Machine-learning estimates, not calculations

formula & theory & remark & work of separation [J m-2] \\
\hline
Re (0001) on TaB (101) (CrB type) & surrogate r2SCAN+rVV10 & this method has passed no lab check, and failed one on pairs that react & 5.22 \\
ZnCr2O4 (100) deposited on InP (100) & surrogate r2SCAN+rVV10 & - & 2.25 \\
Pm-3m YPt3(110) on Im-3m W(110) & surrogate r2SCAN+rVV10 & - & 5.13 \\
RuAl (100) deposited on TiSe (10-10) & surrogate r2SCAN+rVV10 & - & 4.09 \\
Ir (111) deposited on YSi (111) & surrogate r2SCAN+rVV10 & - & 4.09 \\
I4/mcm Mo5Si3(110) on P63/mcm Zr5Ge3(10-10) & surrogate r2SCAN+rVV10 & - & 3.78 \\
Co (0001) on O-ended PtCoO2 (0001) (delafossite type) & surrogate r2SCAN+rVV10 & this method has passed no lab check, and failed one on pairs that react & 3.39 \\
Fd-3m Ti2C(100) on R-3m Ca2PI(10-14) & surrogate r2SCAN+rVV10 & this method failed a lab check: work of separation & 1.03 \\
SiGe (110) deposited on BiFeO3 (11-20) & surrogate r2SCAN+rVV10 & - & 2.41 \\
InGa3N4 (010) [wurtzite (11-20)] deposited on GaP (100) & surrogate r2SCAN+rVV10 & - & 1.8 \\
Sb (0001) on MoB (110) (α-MoB type) & surrogate r2SCAN+rVV10 & this method has passed no lab check, and failed one on pairs that react & 1.26 \\
Mn2Au (001) deposited on Lu2Si2O7 (110) & surrogate r2SCAN+rVV10 & this method failed a lab check: work of separation & 1.27 \\
Sr4P2O (001) deposited on LiTa3O8 (110) & surrogate r2SCAN+rVV10 & - & 0.8 \\
Cu (100) deposited on MgBr2 (0001) & surrogate r2SCAN+rVV10 & this method failed a lab check: work of separation & 0.3 \\
Sb2S3 (100) deposited on RbLaO2 (10-14) & surrogate r2SCAN+rVV10 & - & 0.42 \\
CeO2 (111) deposited on SiO2 (101) (I-42d) & surrogate r2SCAN+rVV10 & - & 2.16 \\
La (111) on Mg-ended MgB2 (0001) (aluminium diboride type) & surrogate r2SCAN+rVV10 & this method has passed no lab check, and failed one on pairs that react & 1.8 \\
K (110) on NaF (110) (rock salt type) & surrogate r2SCAN+rVV10 & this method failed a lab check: a work of adhesion's change between two substrates & 0.44 \\
Pm-3m HfIr3(100) on Pnma NaMgF3(101) & surrogate r2SCAN+rVV10 & this method failed a lab check: work of separation & 1.55 \\
Nb5Ge3 (101) deposited on ZrH2 (101) & surrogate r2SCAN+rVV10 & - & 2.58 \\
Ti (0001) deposited on InTaO4 (010) & surrogate r2SCAN+rVV10 & this method failed a lab check: work of separation & 3.62 \\
Nb3Ge (100) deposited on ScAs (100) & surrogate r2SCAN+rVV10 & - & 1.97 \\
NbC (100) deposited on RuO2 (101) & surrogate r2SCAN+rVV10 & - & 1.74 \\
Ni3Si (111) deposited on ZrH2 (112) & surrogate r2SCAN+rVV10 & - & 2.82 \\